However they are worded, all statements below give machine-learned estimates of the named method's results, not calculations or measurements. Some random noise has been added.

Note on one Au atom adsorbed on the sheet immediately neighbouring a single Li adatom in monolayer WSe2: binding energy (neutral pair relative to its separate neutral parts, positive if bound) with estimated HSE06 is about 1.9 eV.
With estimated HSE06, the neutral complex binding energy for Bi occupying one Te site next to an added Na atom on top of the layer in monolayer MoTe2 is 1.42 eV.
For the pairwise binding energy of the vanadium-on-Ca substitution and substitutional Cu on the Ca site in adjacent positions in the CaF2 lattice (remark: all defects neutral), estimated HSE06 yields 6.0 eV.
Question: For one Fe atom in an interstitial position paired with the Au_i defect at nearest-neighbour distance in bixbyite In2O3, what is the association energy (energy released on pairing, with all species neutral) in estimated HSE06? Answer: 0.33 eV.
This section concerns a pair of adjacent defects in rhombohedral LaAlO3 comprising vanadium occupying one Al site and one P atom in place of a host Al atom, whose binding energy (cost of moving the two defects far apart, all species neutral) in estimated HSE06 is about 0.8 eV.
Note on one Al atom in an interstitial position as a nearest neighbour of interstitial Zn in GaAs (remark: all defects neutral): defect-pair binding energy with estimated HSE06 is 0.8 eV.
[estimated HSE06] The binding energy (cost of moving the two defects far apart, all species neutral) for an extra F atom between lattice sites with one F atom in an interstitial position as its nearest neighbour in InP is 1.2 eV.
In this work, the neutral complex binding energy for substitutional Y on the Zn site next to C on the O sublattice in ZnO at the estimated HSE06 level is 1.3 eV.
If you need the neutral complex binding energy for Si on the O sublattice and Al occupying one Cu site in adjacent positions in the cuprite Cu2O lattice, estimated HSE06 gives 1.0 eV.
Q: What is the estimated HSE06 neutral-pair binding energy for the first-neighbour pair formed by the Pt-on-Si substitution and one Se atom in place of a host O atom in HfSiO4? A: about 2.3 eV.
